crystal, symmetry, functional, intensity of the strongest IR band [km/mol]
monoclinic Ca3 O12 Sr1 Te4, #8, ML-r2SCAN, 1569
monoclinic Ca2 O8 Zr3, #12, ML-r2SCAN, 2817
Sb2O2(TeO4), P21212, ML-r²SCAN+rVV10 and r²SCAN, 1345
RbPF6, R-3, ML-r2SCAN, 1427
tetragonal Au1 Br4 Cs2 I2, #139, ML-r²SCAN+rVV10 and r²SCAN, 194
hexagonal Ga1 Ho3 Mn1 Te7, #173, ML-r²SCAN and HSE06, 660
orthorhombic Al2 Cl4 F8 Se3 Si3, #35, ML-r²SCAN+rVV10 and HSE06, 1401
CuInY4Se8, Cmcm, ML-r²SCAN+U and HSE06, 995
orthorhombic Bi1 Mo1 O4, #30, ML-r²SCAN+U and HSE06, 1927
monoclinic diniobium pentoxide (Nb₂O₅), #8, ML-r2SCAN, 2063
monoclinic Cu2 Mg1 O4 Ti1, #15, ML-r2SCAN, 1708
monoclinic O5 Si2 Sr1, #15, ML-r2SCAN, 1057